Estimated by a model fitted to DFT

ML-predicted r2SCAN+rVV10 run on cubic Co (111) grown on tetragonal CuInSe2 (101) (remark: this method failed a lab check: work of separation) finished: interface separation energy = 1.8 J/m^2
ML-predicted r2SCAN+rVV10 run on cubic Au (111) grown on cubic Nb3Au (110) finished: interface separation energy = 3.9 J/m^2
ML-predicted r2SCAN+rVV10 run on Fm-3m ThN(100) on P63/mmc Ti2GaC(0001) finished: interface separation energy = 2.4 J/m^2
ML-predicted r2SCAN+rVV10 run on cubic MgPd (100) grown on tetragonal In (110) finished: interface separation energy = 2.5 J/m^2
ML-predicted r2SCAN+rVV10 run on P4/nmm LiOH(001) on C2/c NdB3O6(10-1) finished: interface separation energy = 0.4 J/m^2
ML-predicted r2SCAN+rVV10 run on monoclinic Nb2Se (001) grown on cubic CdO (100) (remark: this method failed a lab check: work of separation) finished: interface separation energy = 1.6 J/m^2
ML-predicted r2SCAN+rVV10 run on hexagonal NbSi2 (10-11) grown on cubic Mo (110) finished: interface separation energy = 4.3 J/m^2
ML-predicted r2SCAN+rVV10 run on monoclinic Hf2Te (100) grown on trigonal PbSb2O6 (10-11) (remark: this method failed a lab check: work of separation) finished: interface separation energy = 2.5 J/m^2
ML-predicted r2SCAN+rVV10 run on Fm-3m Ni(110) on C2/c Cu6Sn5(100) finished: interface separation energy = 3.3 J/m^2
ML-predicted r2SCAN+rVV10 run on Pnma SrNbO3(010) on P63/mmc Os(10-10) finished: interface separation energy = 3.6 J/m^2
ML-predicted r2SCAN+rVV10 run on Cmcm HfSi2(010) on Fm-3m Ir(100) finished: interface separation energy = 5.4 J/m^2
ML-predicted r2SCAN+rVV10 run on P4/mmm FePt(100) on Pnnm Zr2Se(100) finished: interface separation energy = 3.4 J/m^2
ML-predicted r2SCAN+rVV10 run on C2/m Nb2Se(100) on Im-3m Fe(110) finished: interface separation energy = 3 J/m^2
ML-predicted r2SCAN+rVV10 run on TiSi2 (010) (Cmcm) grown on rhombohedral BaGeF6 (01-12) (remark: this method failed a lab check: work of separation) finished: interface separation energy = 1.1 J/m^2
ML-predicted r2SCAN+rVV10 run on cubic Yb (111) grown on cubic AlP (111)A (remark: this method failed a lab check: work of separation) finished: interface separation energy = 1.8 J/m^2
ML-predicted r2SCAN+rVV10 run on Pt (001)/HfO2 (100) (polar orthorhombic hafnia structure) (remark: this method failed a lab check: a work of adhesion's change between two substrates) finished: work of interfacial separation per unit area = 1.5 J/m^2